Approximate values from a learned model for possibly hypothetical materials (not calculations).

ML-r2SCAN run on La-Au-Ga compound LaAu9Ga3 (C2/m) finished: N(EF) = 0.32 per eV per atom
ML-HSE06 run on zinc yttrium zirconium nitride ZnYZrN3 (R3m) finished: predicted energy gap including spin-orbit interaction = 2.9 eV